Estimates for ideal, clean interfaces

## palladium (111)/O-terminated PtCoO2 (0001) (delafossite type) interface
ML-predicted r2SCAN+rVV10 results
remark: this method has passed no lab check, and failed one on pairs that react
work of separation: 2.88 J/m²

## platinum (001)/molybdenum dioxide (100) (tugarinovite type) interface
ML-predicted r2SCAN+rVV10 results
remark: this method has passed no lab check, and failed one on pairs that react
work of separation: 2.03 J/m²

## C2/m Ni3Sn4(001) on Pm-3m ZrRh3(100)
ML-predicted r2SCAN+rVV10 results
work of separation: 4.24 J/m²

## film of cobalt disilicide (111) on MnIr (112)
ML-predicted r2SCAN+rVV10 results
work of separation: 3.86 J/m²

## film of aluminum (111) on BaAu2P4 (001)
ML-predicted r2SCAN+rVV10 results
remark: this method failed a lab check: work of separation
work of separation: 1.63 J/m²

## film of tungsten ditelluride (001) on cadmium chloride (0001)
ML-predicted r2SCAN+rVV10 results
remark: this method failed a lab check: work of separation
work of separation: 0.21 J/m²

## film of gadolinium aluminate (110) on rhombohedral indium monoselenide (0001)
ML-predicted r2SCAN+rVV10 results
work of separation: 0.32 J/m²

## film of palladium ditelluride (0001) on vanadium nitride (100)
ML-predicted r2SCAN+rVV10 results
work of separation: 0.95 J/m²

## Pm-3n Nb3Pt(110) on R-3m CaCN2(01-12)
ML-predicted r2SCAN+rVV10 results
remark: this method failed a lab check: work of separation
work of separation: 1.65 J/m²

## film of potassium (100) on gallium arsenide (110)
ML-predicted r2SCAN+rVV10 results
remark: this method failed a lab check: work of separation
work of separation: 0.79 J/m²

## film of zirconium monotelluride (10-11) on lanthanum fluoride selenide (0001)
ML-predicted r2SCAN+rVV10 results
remark: this method failed a lab check: work of separation
work of separation: 1.13 J/m²

## film of Pt3Si (11-1) on silver bromide (100)
ML-predicted r2SCAN+rVV10 results
remark: this method failed a lab check: work of separation
work of separation: 1.29 J/m²

## film of VRh3 (110) on tungsten diboride (0001)
ML-predicted r2SCAN+rVV10 results
work of separation: 5.58 J/m²

## ruthenium (0001)/aluminum fluoride (11−20) (rhombohedral trifluoride type) interface
ML-predicted r2SCAN+rVV10 results
remark: this method failed a lab check: a work of adhesion's change between two substrates
work of separation: 0.36 J/m²

## film of hexagonal gallium nitride (10-10) on LaAsTe (101)
ML-predicted r2SCAN+rVV10 results
work of separation: 0.69 J/m²

## film of TiIr3 (100) on TmAu (100)
ML-predicted r2SCAN+rVV10 results
work of separation: 4.43 J/m²

## Im-3m K(100) on P63/mmc PtSn(10-10)
ML-predicted r2SCAN+rVV10 results
work of separation: 1.23 J/m²

## film of protactinium (101) on trigonal praseodymium(III) oxide (0001)
ML-predicted r2SCAN+rVV10 results
remark: this method failed a lab check: work of separation
work of separation: 2.44 J/m²

## film of calcium chromate (110) on hexagonal molybdenum ditelluride (0001)
ML-predicted r2SCAN+rVV10 results
work of separation: 0.3 J/m²

## P63/mmc Ru(10-10) on P63/mmc PtSn(10-11)
ML-predicted r2SCAN+rVV10 results
work of separation: 3.43 J/m²

## R-3m Sr2NI(10-14) on R-3m CuCrO2(1-102)
ML-predicted r2SCAN+rVV10 results
work of separation: 0.9 J/m²

## R-3c LaCuO3(11-20) on P63/mmc Ti2AlC(0001)
ML-predicted r2SCAN+rVV10 results
work of separation: 7.82 J/m²

## film of tungsten mononitride (0001) on silver subfluoride (10-10)
ML-predicted r2SCAN+rVV10 results
work of separation: 2.74 J/m²

## Fm-3m CoSi2(111) on I4/mcm Hf2Si(101)
ML-predicted r2SCAN+rVV10 results
work of separation: 3.64 J/m²

## film of dirhodium phosphide (100) on strontium pyroniobate (010)
ML-predicted r2SCAN+rVV10 results
remark: this method failed a lab check: work of separation
work of separation: 1.18 J/m²

## I4/mmm La2BiO2(103) on P4/mmm FePd(101)
ML-predicted r2SCAN+rVV10 results
work of separation: 1.6 J/m²

## film of indium oxide (110) on potassium iodide (110)
ML-predicted r2SCAN+rVV10 results
work of separation: 0.6 J/m²

## film of Zr3Al3C5 (0001) on diplatinum silicide (101)
ML-predicted r2SCAN+rVV10 results
work of separation: 3.09 J/m²

## film of aluminum (111) on Mo3Al2C (110)
ML-predicted r2SCAN+rVV10 results
work of separation: 3.24 J/m²

## Pm-3m SrTiO3(100) on I-42m Cu2WS4(001)
ML-predicted r2SCAN+rVV10 results
work of separation: 0.51 J/m²

## film of silver (110) on Pt2Si3 (10-10)
ML-predicted r2SCAN+rVV10 results
work of separation: 1.93 J/m²

## film of iron platinum (101) on thulium (0001)
ML-predicted r2SCAN+rVV10 results
work of separation: 4 J/m²